Ti<sub>3</sub>Ir/SiGe(001) stack
functional: ML-r2SCAN with HSE06 band edges
remark: this method failed a lab check
n-type Schottky barrier: 0.5 eV

Ti<sub>2</sub>Pd/Cd<sub>2</sub>SeTe(110) stack
functional: ML-r2SCAN with HSE06 band edges
remark: this method failed a lab check
n-type Schottky barrier: -0.4 eV